Approximate values from a learned model for materials that may not exist (not first-principles results).

ML-DFT (r2SCAN) run on ThInCu7Ge7Rh9 in Cm finished: formation energy = -0.41 eV per atom
ML-DFT (r2SCAN) run on AuSiNSe in C2/c finished: formation energy = -0.50 eV per atom
ML-r²SCAN+rVV10 run on Bi2NiSiSe6 in P-1 finished: formation energy = -0.38 eV per atom
ML-DFT (PBEsol) run on LiVO3 in C2/c finished: formation energy = -2.40 eV per atom
ML-DFT (r2SCAN) run on CeGa4PtW2 in I4mm finished: formation energy = -0.37 eV per atom
ML-DFT (r2SCAN) run on Y2AgGa3 in Fmmm finished: formation energy = -0.65 eV per atom
ML-DFT (PBEsol) run on HfPtNb3Tc in P4mm finished: formation energy = -0.40 eV per atom
ML-DFT (r2SCAN) run on TmAu3Sb7 in R-3c finished: formation energy = -0.22 eV per atom
ML-DFT (r2SCAN) run on RbNaLiAs in P63mc finished: formation energy = -0.58 eV per atom
ML-DFT (r2SCAN) run on Hf3ZrGa2 in Fmm2 finished: formation energy = -0.49 eV per atom
ML-DFT (r2SCAN) run on Sr3Sc2N4 in C2/m finished: formation energy = -1.27 eV per atom
ML-DFT (r2SCAN) run on AsO2F in P21/c finished: formation energy = -1.49 eV per atom
ML-HSE06+D3 run on Na5PI2 in R-3m finished: formation energy = -0.91 eV per atom
ML-DFT (r2SCAN) run on CrGeO4 in Cmmm finished: formation energy = -1.97 eV per atom
ML-r²SCAN+rVV10 run on BiPdTe in P63/mmc finished: formation energy = -0.27 eV per atom
ML-DFT (r2SCAN) run on Li2YNi2S2 in P-1 finished: formation energy = -1.08 eV per atom